Approximate values from a learned model for possibly hypothetical materials (not simulated directly).

Calculations on the (001) face of tetragonal Na2PtCl4 (P4/ncc) (from the bulk band edges) with ML-r²SCAN yield a VBM depth below vacuum of 5.4 eV.
Calculations on the (001) face of tetragonal Cu2BeGeS4 (I-42m) (from the bulk band edges) with ML-r²SCAN yield a VBM depth below vacuum of 4.5 eV.
Calculations on the (10-14) face of rhombohedral RbYSe2 (R-3m) (from the bulk band edges) with ML-r²SCAN+rVV10 yield a VBM depth below vacuum of 4.8 eV.
With ML-r²SCAN+rVV10, we obtain for the (110) surface of ZnGeAs2 (I-42d) (from the bulk band edges) a VBM depth below vacuum of 5.0 eV.
Calculations on the (111) surface of CsRb2Dy3Si3O12 (Cm) (from the bulk band edges) with ML-HSE (remark: 4f levels left out) yield a VBM depth below vacuum of 5.9 eV.
With ML-r²SCAN, we obtain for the (010) face of orthorhombic Se2CdSiS4 (Pmn21) (from the bulk band edges) a VBM depth below vacuum of 6.0 eV.
With ML-r²SCAN, we obtain for the (010) surface of Sr2GeO3 (P-1) (from the bulk band edges) a VBM depth below vacuum of 3.5 eV.
With ML-HSE, we obtain for the (120) surface of Ag2InSbS4 (Pmn21) (from the bulk band edges) a VBM depth below vacuum of 6.0 eV.